Neural-network predictions for materials that may not exist (not calculations).

When lanthanum vacancy hopping in La2ScZnO (P4/mmm, no. 123) (path: the easiest) is calculated with ML-r2SCAN on a learned potential's paths, the migration energy barrier is 0.8 eV. We ran ML-DFT (r2SCAN) on the V3NiGa4 (010) surface (Pmn21, no. 31) and found that its surface energy per unit area is 1.6 J m-2. When the interface between Ir(111) and BaF2(111) is calculated with ML-r2SCAN+rVV10 with HSE06 band edges, the Schottky barrier Φ_n is 4.2 eV. When a substitutional nitrogen impurity at the selenium site in tungsten diselenide (P212121, no. 19) (in the growth that favours it most) is calculated with ML-r2SCAN with HSE06 band edges (remark: further charges may be stable), the E_form (E_F at midgap) is 1.1 eV. When cubic LaRh2(110) on trigonal La2O2S(0001), lattice match 2 is calculated with ML-r2SCAN+rVV10 with HSE06 band edges (remark: this method failed a lab check), the Schottky barrier Φ_n is 1.2 eV. We ran ML-DFT (r2SCAN) on Rb2VSbBr8O2 (P21/c) and found that its hole mass is 4 m_e. We ran ML-r2SCAN+U on the nickel(III) phosphate (30-2) surface (P21/c, no. 14) (from the bulk band edges) and found that its VBM depth below vacuum is 8.4 eV. When Cs2Hf3Cl2F6 (P21/c, no. 14) is calculated with ML-r2SCAN+U, the effective mass of electrons is 2.2 m_e.